Estimates from a network trained on simulations for known or invented materials (not simulated directly):

We ran ML-HSE06 on a learned potential's paths on diffusion of interstitial F in MgZnWO4F2 (P2/c, no. 13) (ion charge: -1, path: the easiest) and found that its activation barrier for hopping is 0.53 eV.

When Y diffusion via vacancies in LaY3V4O16 (C222, no. 21) (ion charge: 2, path: the easiest) is calculated with ML-HSE06 on a learned potential's paths, the activation barrier for hopping is 2.42 eV.

When Se migration by the interstitial mechanism in CuCd2AlSe4 (I-4) (path: the easiest) is calculated with ML-r²SCAN on a learned potential's paths, the activation barrier for hopping is 0.32 eV.

We ran ML-r²SCAN on a learned potential's paths on Si migration by the vacancy mechanism in Ag8SiSe6 (Cm) (charge: 2, path: the easiest) and found that its activation barrier for hopping is 1.06 eV.

We ran ML-r²SCAN on a learned potential's paths on diffusion of interstitial Ge in MgGa2GeP4 (Pc, no. 7) (ion charge: 3, path: the easiest) and found that its activation barrier for hopping is 0.71 eV.

When Y diffusion via vacancies in Y6MoO12 (R-3, no. 148) (ion charge: 3, path: the easiest) is calculated with ML-HSE06 on a learned potential's paths, the activation barrier for hopping is 2.44 eV.

We ran ML-r²SCAN+rVV10 on a learned potential's paths on Zn diffusion via vacancies in Fr2ZnSe2 (Ibam, no. 72) (ion charge: 1, path: the easiest) and found that its activation barrier for hopping is 1.06 eV.

When O diffusion via vacancies in Sr2CoWO6 (C2/m, no. 12) (ion charge: -2, path: the easiest) is calculated with ML-r²SCAN on a learned potential's paths, the activation barrier for hopping is 0.98 eV.